According to ML-r2SCAN+rVV10, Y7MgIn14Bi15 (014) [P21/m, #11] has a surface formation energy of 0.59 J/m^2.
At the ML-RPBE level, the (011) surface of Hf3Zr4AgGe3C [P1] shows a RPBE-calculated adsorption energy E_ads for CO of -2.41 eV.
According to ML-DFT-r2SCAN, Sc2AlZnRh5 [P4, #75] has an intrinsic resistivity at 300 K of 10.4 uOhm cm.
At the ML-r2SCAN with HSE06's shift level, amorphous Al19.4Bi17.8Zr2.4O60.5 (remark: a learned potential made the glass; this method failed a lab check) shows an estimated optical band gap (Tauc) of 3.68 eV.
At the ML-HSE06, on the structure from r2SCAN+U level, CuVSbO6 [Pbcn, #60] shows a high-frequency dielectric constant of 4.90.
According to an ML model of a learned potential, amorphous GaSe3 has a ρ of 4.41 g/cm3.
According to ML-HSE06 with spin–orbit coupling, the In0.4375Ga0.5625As0.0625P0.9375–In0.625Ga0.375P heterointerface grown on AlAs0.0625P0.9375(001) (remark: this method failed a lab check) has a valence band step from In0.625Ga0.375P to In0.4375Ga0.5625As0.0625P0.9375 of -0.03 eV.
According to ML-r2SCAN+rVV10 with HSE06 band edges, a palladium(111) coating on rock salt-structured strontium oxide (001) has a Schottky barrier Φn of 2.85 eV.
At the ML-DFT-r2SCAN level, C16H18N2O9 [P1, #1] (temperature: 300 K) shows a lattice thermal conductivity κ_pure of isotopically pure material of 1.29 W/m·K.
According to ML-DFT-r2SCAN, Cu8Mo2Ir [C2/m, #12] has a shear modulus of 67 GPa.
At the ML-DFT-r2SCAN level, Sc2NiAu3 [P4mm, #99] shows a ΔEf of -0.71 eV atom⁻¹.
According to ML-DFT-r2SCAN, RhSiS [P21/c, #14] has an ε(0) of 22.3.
At the ML model of a dielectric-dependent hybrid with spin–orbit coupling level, the Ca0.5Pb0.5TiO3–KTa0.5Nb0.5O3 heterointerface grown on SrTiO3(001) (remark: this method failed a lab check) shows a valence band step from KTa0.5Nb0.5O3 to Ca0.5Pb0.5TiO3 of 1.46 eV.
At the ML model of a learned potential level, amorphous Al26.2Ta9.6Sc1.1O59.3N3.8 shows a ρ of 4.68 g/cm3.
According to ML-r2SCAN+rVV10, Ce2BiO6 [I4/mmm, #139] has a shear modulus of 74 GPa.
At the ML-r2SCAN+rVV10 with HSE06 band edges level, a titanium aluminide (101) coating on gallium oxide (0001) (corundum type) shows a Schottky barrier Φn of 0.61 eV.
At the ML-HSE06 with spin–orbit coupling level, the zinc selenide–InAs0.5P0.5 heterointerface grown on GaAs(001) (remark: this method failed a lab check) shows a conduction band step from ZnSe to InAs0.5P0.5 of -0.54 eV.
According to ML-r2SCAN+rVV10, cubic niobium nitride (100) with a cubic lead selenide (100) overlayer (remark: this method failed a lab check) has a work of separation of 0.93 J/m^2.
At the ML-HSE06 with spin–orbit coupling level, GaAs/In0.625Al0.375P on In0.3125Al0.6875As(001) (remark: this method failed a lab check) shows a conduction band step from GaAs to In0.625Al0.375P of 0.49 eV.
According to ML-r2SCAN+rVV10, Ba7Ra2SrO10 [C2] has a ΔEf of -2.80 eV atom⁻¹.
At the ML-DFT-r2SCAN level, Ho5Ga24 (100) [I-43m, #217] shows a WF of 4.15 eV.
According to ML-r2SCAN+rVV10 with HSE06 band edges, tetragonal zinc diphosphide (001) with a tetragonal TaMoN(001) overlayer (remark: this method failed a lab check) has a Schottky barrier Φn of 0.78 eV.
According to ML-r2SCAN+rVV10, cubic gallium phosphide (110) with a monoclinic hafnium triselenide (10-1) overlayer (remark: this method failed a lab check) has a work of separation of 0.56 J/m^2.
At the ML-DFT-HSE06 level, CuSbO3F [P-1] shows an estimated energy gap of 3.16 eV.